Machine-learning estimates, not calculations

According to surrogate HSE06, the Al-Mg pair (AlSi–MgSi) in 3C-SiC has a binding energy E_b (energy released on pairing) for neutral defects of 0.33 eV. At the ML-estimated HSE06 level, the Lu-Si pair (LuAl–SiAl) in AlN (remark: shallow levels aren't counted) shows an acceptor level (1−/0) above E_v of 5.25 eV. According to estimated HSE06, Na on La's site next to Si on La's site in hexagonal La2O3 (P-3m1) (remark: shallow levels aren't counted) has a transition level (3−/1−) above E_v of 4.84 eV. According to ML-predicted HSE06, W on Y's site next to Zn on Y's site in cubic Y2O3 (Ia-3) has a binding energy E_b (energy released on pairing) for neutral defects of 4.02 eV. At the ML-HSE06 level, the Sb-N pair (Sb_Ge–N_i) in Ge shows a binding energy E_b (energy released on pairing) for Sb_Ge¹⁺ + N_i¹⁻ → (Sb_Ge-N_i)⁰ of 0.57 eV. According to ML-HSE06, the C-vacancy pair (CO–VIn) in bixbyite In2O3 (remark: shallow levels aren't counted) has a transition level (3+/5+) above E_v of 1.32 eV. According to surrogate HSE06, the Nb-F pair (Nb_Hf–F_i) in m-HfO2 has a binding energy E_b (energy released on pairing) for Fermi level at the host's own trapped hole's level of -0.43 eV. According to surrogate HSE06, the Zn-F pair (Zn_Si–F_i) in α-quartz SiO2 has a binding energy E_b (energy released on pairing) for Zn_Si¹⁻ + F_i⁰ → (Zn_Si-F_i)¹⁻ of 1.76 eV.